Estimated by a model fitted to DFT

## Ti(0001) on ZrO2(100) (polar orthorhombic hafnia structure)
ML-r2SCAN+rVV10 results
remark: this method failed a lab check: a work of adhesion's change between two substrates
interfacial work of separation: 3.17 J m⁻²

## Pb(100) (Fm3̄m) grown on ZnAl₂Se₄(100) (I4̄)
ML-r2SCAN+rVV10 results
remark: this method failed a lab check: work of separation
interfacial work of separation: 0.26 J m⁻²

## Hf(101̄0) (P6₃/mmc) grown on ZrO₂(100) (Pca2₁)
ML-r2SCAN+rVV10 results
remark: this method failed a lab check: work of separation
interfacial work of separation: 2.62 J m⁻²

## YIr₂(100) (Fd3̄m) grown on Pt(111) (Fm3̄m)
ML-r2SCAN+rVV10 results
interfacial work of separation: 4.07 J m⁻²